Machine-learning estimates, not calculations

ML-r2SCAN+rVV10 run on C2/m Zn2V2O7(021) on Fm-3m Mg2Si(110) finished: work of separation = 1.62 J/m²